# Values estimated by a neural network for materials that may not exist (not calculations)

We ran ML-r²SCAN on N3 Ta4 (R-3m) and found that its lowest plasmon is 21.1 eV.
When Lu5 Sr1 (Cm) is calculated with ML-r²SCAN, the lowest plasmon is 11.2 eV.